Please note that all values here are machine-learned estimates of the indicated method's results, not actual calculations or measurements. Some random noise has been added.

In this work, the interfacial work of separation for an overlayer of Ag(001) on fluorite-type CdF2(111) with Si at a dose of 1.2e15 cm^-2 at the buried interface (remark: not checked against measurements) at the ML-predicted r2SCAN level is about 0.50 J/m².
For a system consisting of TiN(001) on Mo2C(111) (ζ-Fe2N structure) with 1/2 ML of Si between them (remark: not checked against measurements), the ML-predicted r2SCAN relaxed separation work is 0.9 J/m2.
The relaxed work of separation that ML-predicted r2SCAN assigns to the Ir(001)/ZrO2-ended cubic perovskite-type BaZrO3(001) boundary decorated with C at 1/3 monolayer coverage (remark: not checked against measurements) is 1.15 J/m².
The ML-predicted r2SCAN+rVV10 work of separation after relaxation for the interface between Ag(111) and rock salt-type TiN(001) containing 7.1e14 atoms/cm² of C (remark: this method has passed no lab check, and failed one on pairs that react) is 1.5 J/m².
ML-predicted r2SCAN+rVV10 | Ni(001)/TaN(001) (rock salt structure) with 6.2e14 Cl atoms per square centimetre between film and substrate (remark: this method has passed no lab check, and failed one on pairs that react) | work of adhesion (energy per area to part the interface into relaxed surfaces, leaving the impurity where the energy is lower) | about 1.0 J/m²
The ML-predicted r2SCAN data give the work of separation (relaxed separated slabs minus the joined interface, per unit area, with the impurity on its preferred side) for RuAl(110) bonded to W2C(111) (ζ-Fe2N structure) with 6.8 atoms/nm² of O in between (remark: not checked against measurements) as 2.06 J/m2.
[ML-predicted r2SCAN] The relaxed separation work for Ta(110)/Pd2Si(10-11) (Fe2P structure) with Zr at 2/3 monolayer coverage between film and substrate (remark: not checked against measurements) is about 3.3 J/m².
